These calculated values have been blurred a little, so none is exact

approximate r2SCAN gives Au_Pt–V_Pt pair in Pt (fcc) a kinetic barrier to long-range diffusion (in all three dimensions) of 1.44 eV.

approximate HSE06 gives interstitial Ta diffusion in Y2O3 (Ia-3) (bixbyite, charge +2, unpaired electrons: 3) (remark: If the spin changes on the way, to 1 unpaired electrons, the barrier in r2SCAN could be as low as 2.12 eV; If the spin changes on the way, to 1 unpaired electrons, the barrier in HSE06 could be as low as 2.26 eV) a kinetic barrier to long-range diffusion (in all three dimensions) of 2.47 eV.

approximate r2SCAN predicts that interstitial P atoms, q = -1 in YF3 (orthorhombic) has a kinetic barrier to long-range diffusion (along [0 1 0]) of 1.37 eV.

approximate HSE06 gives the interstitial Ag atom in charge state +1 in zinc-blende AlAs a hopping barrier for long-range diffusion (in all three dimensions) of 0.24 eV.

approximate r2SCAN gives interstitial Al diffusion in ZrO2 (P21/c) (monoclinic, charge +3) a kinetic barrier to long-range diffusion (within the (1 0 0) plane) of 2.08 eV.

approximate r2SCAN predicts that interstitial Ru atoms in the +1 charge state in polar orthorhombic HfO2 (unpaired electrons: 1) has a migration energy (along [0 0 1]) of 2.7 eV.

approximate HSE06 gives Mg in interstitial configuration with charge +2 in WSe2 (P63/mmc) (bulk 2H) a migration barrier (within the (0 0 1) plane) of 0.51 eV.

approximate r2SCAN predicts that the interstitial Br atom [-1] in InGaAs2 (P-4m2) (ordered zinc-blende) has a diffusion barrier (within the (0 0 1) plane) of 0.55 eV.

approximate r2SCAN gives diffusing H interstitials, q = +1 in SiC (P63mc) (4H) a migration barrier (within the (0 0 1) plane) of 0.03 eV.

approximate HSE06 predicts that interstitially diffusing Fe in the 0 charge state in HfZrO4 (Pc) (ordered ferroelectric, unpaired electrons: 2) has a migration barrier (along [1 0 0]) of 1.79 eV.

approximate r2SCAN predicts that the 0 state of the Pt interstitial in bulk hexagonal BN has a long-range migration barrier (within the (0 0 1) plane) of 0.07 eV.

approximate r2SCAN predicts that rhenium hopping via vacancies in Ti (P63/mmc) (hcp, on Ti's site, paired with a vacancy of Ti) has a diffusion barrier (within the (0 0 1) plane) of 0.87 eV.

approximate r2SCAN predicts that the Au_Nb–V_Nb complex in bcc Nb has a long-range migration barrier (in all three dimensions) of 0.88 eV.

approximate r2SCAN predicts that vacancy-mediated Co diffusion in W (Im-3m) (bcc, on W's site, paired with a vacancy of W) has a migration barrier (in all three dimensions) of 1.9 eV.

approximate r2SCAN gives B_int in CoSi2 (fluorite-type) (remark: The final single points moved r2SCAN's barrier by -0.30 eV, so it depends on the k-points, or on which electronic state a run finds; In r2SCAN a form with the displaced host atom further from the guest, or the host further rearranged, lies up to 0.7 eV below the lowest compact form) a migration enthalpy (in all three dimensions) of 2.57 eV.

approximate r2SCAN gives interstitial Ru atoms in the +1 charge state in wurtzite BeO (unpaired electrons: 1) a migration barrier (within the (0 0 1) plane) of 1.05 eV.

approximate HSE06 predicts that interstitially diffusing Ga carrying total charge +1 in α-Al2O3 has a migration barrier (in all three dimensions) of 1.69 eV.

approximate r2SCAN gives Cu_i carrying total charge +1 in In2O3 (bixbyite) a kinetic barrier to long-range diffusion (in all three dimensions) of 0.19 eV.

approximate HSE06 predicts that S atom at an interstitial site in charge state 0 in ZnSe (F-43m) (zinc-blende) has a migration enthalpy (in all three dimensions) of 0.23 eV.

approximate r2SCAN gives Cu atom at an interstitial site in the +1 charge state in MgO (Fm-3m) (rock-salt) a migration barrier (in all three dimensions) of 0.27 eV.

approximate r2SCAN gives substitutional Cl on the O sublattice diffusing with a O vacancy in the +3 charge state in Sc2O3 (bixbyite) a diffusion barrier (in all three dimensions) of 1.55 eV.

approximate r2SCAN gives vacancy-mediated Bi diffusion in Ge (Fd-3m) (diamond-cubic, on Ge's site, paired with a vacancy of Ge, charge -2, unpaired electrons: 1) (remark: At the lowest form or the saddle a carrier is only weakly bound, and spreads over much of the supercell; The program warned of excitonic_instability at the lowest form or on the highest hop, so an electronic state may not be the lowest) a migration barrier (in all three dimensions) of 1.34 eV.

approximate r2SCAN gives Ag on the Mo site paired with a Mo vacancy in Mo (bcc) a migration enthalpy (in all three dimensions) of 1.28 eV.

approximate r2SCAN predicts that Sb on interstitial sites in charge state +1 in CdTe (F-43m) (zinc-blende) (remark: The search reached its limit of time before it had tried every likely hop, so a lower path is likelier than usual) has an activation energy for migration (in all three dimensions) of 0.86 eV.